## IrSb₂ (P2₁/c), Sn on the Sb site (Sn_Sb)
ML-r²SCAN with HSE06 band edges results
remark: further charges may be stable
acceptor ionization energy (0/1-): 0.00 eV

## Sr₂ZnN₂ (I4/mmm), N self-interstitial (Nᵢ)
ML-r²SCAN with HSE06 band edges results
remark: further charges may be stable
acceptor ionization energy (0/1-): 1.13 eV